## Sr₂Ta₆O₁₅(TeO₃)₂ (space group No. 146)
ML-HSE results
electronic part of the relative permittivity (ε_el): 4.31

## Cu(P) alloy at 650 K
ML-r²SCAN results
free energy change per solute atom on segregation from the bulk to grain boundaries: -0.85 eV